Approximate values: calculated results with some random noise added.

Checked the approximate r2SCAN+rVV10 with HSE06 band edges valence band step from the substrate to the film for the CaS (100) [Fm3̄m]/Cu₂CdGeSe₄ (001) [I4̄2m] heterojunction and got -1.71 eV.
The entry for the BN (0001) [P6₃/mmc]/NiO (100) [Fm3̄m] heterojunction records the approximate r2SCAN+rVV10 with HSE06 band edges valence band step from the substrate to the film as -0.66 eV.
[approximate HSE06] The (2-/3-) level's depth below the conduction band minimum for a N(O)-Ca(Hf) pair in monoclinic hafnia is about 2.9 eV.
Q: What is the approximate HSE06 metastable (1+/0) level's depth below the conduction band minimum for a N(O)-B(Si) pair in zircon-type hafnium silicate (remark: B_Si–N_O(+1) has rearranged away from the named sites)? A: about 4.3 eV.
Approximate r2SCAN with HSE06 band edges puts the hole injection barrier for a VB₂/Si (110) stack (remark: this method failed its lab check) at about 0.66 eV.
The approximate r2SCAN ΔE (interstitial in Ge bulk minus main interface site) for the Ge/Si₀.₂₅Ge₀.₇₅(001) heterojunction with O incorporated interstitially at the interface (1.59×10¹⁴ atoms/cm²) (remark: the alloy is an ordered stand-in) is 1.8 eV.
The approximate r2SCAN result for the barrier to long-range migration in three dimensions of N interstitial migration in zircon-type ZrSiO₄ (charge state +3) is about 2.46 eV.
